Surrogate-model predictions

cubic antiperovskite Ca₃PN(110)/orthorhombic scandium(III) telluride (001) junction / ML-r2SCAN+rVV10 / work of separation: 1.25 J/m²
hexagonal zirconium(0001)/hexagonal beryllium oxide (11-20) junction / ML-r2SCAN+rVV10 (remark: this method failed a lab check: work of separation) / work of separation: 1.21 J/m²
tetragonal copper tungsten sulfide (001)/rhombohedral indium fluoride (10-14) junction / ML-r2SCAN+rVV10 / work of separation: 0.37 J/m²
Fm-3m LaMg3(111) on I4/mcm V5Si3(110) / ML-r2SCAN+rVV10 / work of separation: 2.87 J/m²
cubic trivanadium silicide (110)/orthorhombic BaPd(010) junction / ML-r2SCAN+rVV10 / work of separation: 1.75 J/m²
pyrite-type palladium diarsenide (100)/hexagonal thulium(10-11) junction / ML-r2SCAN+rVV10 / work of separation: 3.35 J/m²
cubic RbHgF₃(110)/tetragonal tin dioxide (110) junction / ML-r2SCAN+rVV10 / work of separation: 1.1 J/m²
cubic rubidium sulfide (110)/cubic potassium magnesium fluoride (100) junction / ML-r2SCAN+rVV10 / work of separation: 0.51 J/m²